Estimates, from a fitted model

# ML-estimated hardness [HV]
Y3As2, 453
Tl3AsTe3 (#160), 57
Ag1.99Cu0.01Zn0.9Fe0.1SnS4, 215
Sr0.55Sn0.2055Bi1.1645Pt, 305
Zr3GeC2 (#194), 415
MoH2, 725
Fe6BaSb6, 434
Os0.05Pt0.95, 102